Machine-learning estimates, not calculations

| crystal | theory | remark | work of separation [J/m²] |
|---|---|---|---|
| Tl₂PtCl₆(111) (Fm-3m)/K₂PdCl₆(111) (Fm-3m) | ML-predicted r2SCAN+rVV10 | - | 0.33 |
| film of ThIr$_{5}$ (11$\bar{2}$1) on Mo$_{5}$Si$_{3}$ (110) | ML-predicted r2SCAN+rVV10 | - | 4.72 |
| film of Pd$_{3}$Te$_{2}$ (021) on IrGe (001) | ML-predicted r2SCAN+rVV10 | - | 2.13 |
| film of LaPt$_{2}$ (110) on Ir (110) | ML-predicted r2SCAN+rVV10 | - | 4.61 |
| film of Sm (0001) on SrAl$_{4}$O$_{7}$ (100) | ML-predicted r2SCAN+rVV10 | this method failed a lab check: work of separation | 1.27 |
| film of KCl (110) on GdNbO$_{4}$ (110) | ML-predicted r2SCAN+rVV10 | - | 0.96 |
| film of BaMg$_{2}$Sb$_{2}$ (0001) on CaO (100) | ML-predicted r2SCAN+rVV10 | - | 0.78 |
| film of BaZnF$_{4}$ (010) on LaScO$_{3}$ (100) | ML-predicted r2SCAN+rVV10 | - | 1.03 |
| film of GeSe (001) on BaO (100) | ML-predicted r2SCAN+rVV10 | - | 0.38 |
| film of FeRh (110) on cubic GeTe (100) | ML-predicted r2SCAN+rVV10 | this method failed a lab check: work of separation | 1.99 |
| film of Li$_{2}$ZrF$_{6}$ (10$\bar{1}$0) on Ca$_{3}$SnO (100) | ML-predicted r2SCAN+rVV10 | - | 0.69 |
| Pa-3 PdAs2(100) on P63/mmc Ti2AlN(0001) | ML-predicted r2SCAN+rVV10 | - | 3.91 |
| film of ScAl$_{3}$ (100) on SrNbO$_{3}$ (010) | ML-predicted r2SCAN+rVV10 | - | 2.26 |
| Cu (001)–zabuyelite-type Li$_{2}$CO$_{3}$ (001) interface | ML-predicted r2SCAN+rVV10 | this method failed a lab check: a work of adhesion's change between two substrates | 0.48 |
| film of RbN$_{3}$ (112) on BaCu$_{2}$O$_{2}$ (001) | ML-predicted r2SCAN+rVV10 | - | 0.49 |
| film of rhombohedral Al$_{2}$O$_{3}$ (01$\bar{1}$2) on SiO$_{2}$ (100) (I$\bar{4}$2d) | ML-predicted r2SCAN+rVV10 | - | 2.12 |
| film of RuO$_{2}$ (101) on V$_{5}$Si$_{3}$ (110) | ML-predicted r2SCAN+rVV10 | - | 4.75 |
| film of LuNbO$_{4}$ (010) on Cs$_{2}$PtC$_{2}$ (11$\bar{2}$0) | ML-predicted r2SCAN+rVV10 | - | 0.72 |
| Zr (0001)–TaN-terminated ε-Fe2N-type Ta$_{2}$N ($\bar{1}$2$\bar{1}$1) interface | ML-predicted r2SCAN+rVV10 | this method has passed no lab check, and failed one on pairs that react | 4.41 |
| film of BaSiO$_{3}$ (001) on SrAl$_{4}$O$_{7}$ (100) | ML-predicted r2SCAN+rVV10 | - | 1.12 |
| Pb(001) on BN(110) (zinc blende structure) | ML-predicted r2SCAN+rVV10 | this method failed its lab check | 0.59 |
| film of NbAs (001) on hexagonal Co (0001) | ML-predicted r2SCAN+rVV10 | - | 4.3 |
| film of Nb$_{5}$Ge$_{3}$ (110) on Rb$_{2}$TeCl$_{6}$ (110) | ML-predicted r2SCAN+rVV10 | this method failed a lab check: work of separation | 1.44 |
| film of Cu (111) on Mo$_{5}$Ge$_{3}$ (100) | ML-predicted r2SCAN+rVV10 | - | 2.4 |